Learned estimates of DFT results for materials that may not exist.

compound, method, remark, formation energy per atom [eV per atom]
a-In18.1Al7.9Si7.5Sn4.1O62.3, ML-r2SCAN+rVV10, a learned potential made the glass, -2.3